Task: estimate the ML-r2SCAN+rVV10 result for a tetragonal Zr5Te4(110)/orthorhombic Zn2SnO4(001) [spinel (100)] junction.
Answer: closest atomic contact across the interface 1.95 Å

Task: estimate the ML-r2SCAN+rVV10 result for a cubic ZnS(110)/orthorhombic LaYO3(001) junction.
Answer: closest atomic contact across the interface 1.96 Å

Q: What does ML-r2SCAN+rVV10 give for an orthorhombic CuTe(001)/cubic AlAs(110) junction, coincidence cell 2?
A: The closest atomic contact across the interface is 3.56 Å.

Task: estimate the ML-r2SCAN+rVV10 result for a L12 VIr3(110)/M'-GdTaO4(001) junction, coincidence cell 3.
Answer: closest atomic contact across the interface 1.85 Å

Q: What does ML-r2SCAN+rVV10 give for P42/mnm GeO2(110) on R-3m GeSb2Te4(0001)?
A: The closest atomic contact across the interface is 3.03 Å.

Q: What does ML-r2SCAN+rVV10 give for an antifluorite Li2O(111)/hexagonal MoS2(0001) junction?
A: The closest atomic contact across the interface is 2.67 Å.

Task: estimate the ML-r2SCAN+rVV10 result for an orthorhombic SiS2(100)/fluorite CaF2(110) junction.
Answer: closest atomic contact across the interface 3.04 Å

Task: estimate the ML-r2SCAN+rVV10 result for Fm-3m Pt(111) on P63/mmc Zr3Al3C5(0001).
Answer: closest atomic contact across the interface 2.39 Å

Q: What does ML-r2SCAN+rVV10 give for a rhombohedral KLuS2(10-14)/hexagonal WSe2(0001) junction?
A: The closest atomic contact across the interface is 3.45 Å.

Task: estimate the ML-r2SCAN+rVV10 result for an orthorhombic PdGe(011)/orthorhombic Y4C5(100) junction.
Answer: closest atomic contact across the interface 2.06 Å

Task: estimate the ML-r2SCAN+rVV10 result for R-3m BaTiF6(01-12) on I-42d CuGaS2(110).
Answer: closest atomic contact across the interface 2.01 Å

Q: What does ML-r2SCAN+rVV10 give for a tetragonal Sn(110)/orthorhombic CaZrO3(010) junction?
A: The closest atomic contact across the interface is 2.18 Å.

Task: estimate the ML-r2SCAN+rVV10 result for a monoclinic Sr2Ru3O10(100)/hexagonal MoS2(0001) junction.
Answer: closest atomic contact across the interface 2.95 Å

Task: estimate the ML-r2SCAN+rVV10 result for a cubic ZnS(110)/rhombohedral InSe(0001) junction.
Answer: closest atomic contact across the interface 3.47 Å

Task: estimate the ML-r2SCAN+rVV10 result for an orthorhombic LaAsTe(100)/TaN(11-20) [P-62m] junction.
Answer: closest atomic contact across the interface 2.49 Å

Q: What does ML-r2SCAN+rVV10 give for Fm-3m Au(110) on Fddd TiSi2(001)?
A: The closest atomic contact across the interface is 2.45 Å.

Q: What does ML-r2SCAN+rVV10 give for Fddd RuAl2(101) on I-4 Ni3P(101)?
A: The closest atomic contact across the interface is 2.25 Å.

Task: estimate the ML-r2SCAN+rVV10 result for a cubic LaPd3(110)/cubic InP(110) junction, coincidence cell 2.
Answer: closest atomic contact across the interface 2.33 Å

Q: What does ML-r2SCAN+rVV10 give for a cubic Ca3SnO(110)/orthorhombic Ca2Si(100) junction?
A: The closest atomic contact across the interface is 2.67 Å.

Task: estimate the ML-r2SCAN+rVV10 result for I-4 ZnGa2Te4(100) on Pnma CuSbS2(001).
Answer: closest atomic contact across the interface 2.68 Å

Q: What does ML-r2SCAN+rVV10 give for a cubic CaSe(100)/trigonal SnS2(0001) junction?
A: The closest atomic contact across the interface is 3.29 Å.

Q: What does ML-r2SCAN+rVV10 give for a tetragonal Fe2B(001)/tetragonal SnO2(100) junction?
A: The closest atomic contact across the interface is 1.69 Å.

Q: What does ML-r2SCAN+rVV10 give for F-43m BeS(110) on R-3m RbLuS2(0001)?
A: The closest atomic contact across the interface is 3.47 Å.

Q: What does ML-r2SCAN+rVV10 give for a trigonal MgO2H2(0001)/chalcopyrite CaGeN2(110) junction?
A: The closest atomic contact across the interface is 1.67 Å.

Task: estimate the ML-r2SCAN+rVV10 result for a trigonal CaMg2Sb2(0001)/grossite CaAl4O7(100) junction.
Answer: closest atomic contact across the interface 1.98 Å

Task: estimate the ML-r2SCAN+rVV10 result for a cubic Na2Se(110)/cubic SiGe(110) junction.
Answer: closest atomic contact across the interface 2.43 Å

Q: What does ML-r2SCAN+rVV10 give for a rhombohedral Bi(0001)/β-K2SO4(010) junction?
A: The closest atomic contact across the interface is 3.18 Å.

Q: What does ML-r2SCAN+rVV10 give for P63/mmc Nd(0001) on Fm-3m PbSe(110)?
A: The closest atomic contact across the interface is 2.86 Å.

Task: estimate the ML-r2SCAN+rVV10 result for an orthorhombic NiGe(001)/hexagonal BN(0001) junction.
Answer: closest atomic contact across the interface 3.16 Å

Task: estimate the ML-r2SCAN+rVV10 result for a rhombohedral Sr3P2O8(0001)/rhombohedral KTbS2(0001) junction.
Answer: closest atomic contact across the interface 2.65 Å

Task: estimate the ML-r2SCAN+rVV10 result for a body-centered tetragonal In(001)/cubic AlAs(110) junction.
Answer: closest atomic contact across the interface 2.71 Å

Task: estimate the ML-r2SCAN+rVV10 result for I4/mmm Ba4As2O(001) on Fm-3m LaH2(111).
Answer: closest atomic contact across the interface 2.59 Å